## Ca2HfZn9O13 [Pca21]
ML-r²SCAN results
n_max − n_min: 0.016